Output of a DFT surrogate for materials that may not exist:

Calculations on P42/mnm RuO2(100) on Fm-3m Na2Te(111) with ML-r²SCAN+rVV10 with HSE06 band edges (remark: this method failed a lab check) yield an electron barrier of 2.0 eV.

Calculations on intermetallic Fe$_{12}$Cu$_{16}$Ga$_3$ (Fm$\bar{3}$m) with ML-r2SCAN meta-GGA yield a shear modulus of 53 GPa.

With ML-r²SCAN+rVV10 with HSE06 band edges, we obtain for a Br$_\text{Te}$ center in rhenium ditelluride (P6$_3$/mmc) (remark: further charges may be stable) a transition level above valence band (+1/0) of 0.8 eV.

With ML-r²SCAN+rVV10, we obtain for the Rh (100)/monolayer InSe contact a unrelaxed work of separation of 1.9 J/m².

With ML-r2SCAN meta-GGA, we obtain for gallium dissolved at low concentration in alpha-aluminum a heat of solution from its element of 0.3 eV.

Calculations on the interface of β-Ga$_2$O$_3$ with β-Al$_{0.25}$In$_{0.5}$Ga$_{1.25}$O$_3$, pseudomorphic on β-AlIn$_{0.25}$Ga$_{0.75}$O$_3$($\bar{2}$01) with an ML model of a dielectric-dependent hybrid + SOC (remark: this method failed a lab check) yield an electron barrier from the first layer into the second of 0.0 eV.

Calculations on Y4Sn2Se5 (Immm) with ML-r²SCANh yield a formation energy of -1.7 eV/atom.

With an ML model of a dielectric-dependent hybrid + SOC, we obtain for the interface of β-AlIn$_{0.5}$Ga$_{0.5}$O$_3$ with β-Al$_{0.5}$Ga$_{1.5}$O$_3$, pseudomorphic on β-Al$_{1.25}$Ga$_{0.75}$O$_3$(010) (remark: this method failed a lab check) an electron barrier from the first layer into the second of 0.6 eV.

With ML-HSE06 + SOC, we obtain for the interface of GaAs$_{0.6875}$Sb$_{0.3125}$ with In$_{0.125}$Al$_{0.875}$As$_{0.125}$P$_{0.875}$, pseudomorphic on In$_{0.5}$Al$_{0.5}$As$_{0.0625}$P$_{0.9375}$(001) (remark: this method failed a lab check) a hole barrier from the first layer into the second of 1.2 eV.

Calculations on P42/mmc PtS(110) on P21/c ZrO2(11-1) with ML-r²SCAN+rVV10 with HSE06 band edges yield a valence offset (film less substrate) of 2.5 eV.

With ML-r2SCAN meta-GGA, we obtain for PdZr$_2$S$_4$ (palladium zirconium sulfide) (Fd$\bar{3}$m) a plasma frequency of 0.8 eV.

Calculations on a V$_\text{Ag}^{0}$ center in intermetallic Ba$_2$AgZn$_4$Ga$_3$ (P$\bar{4}$m2) (μ_Ag at the Ag-rich limit) with ML-r2SCAN meta-GGA yield a formation energy of 0.7 eV.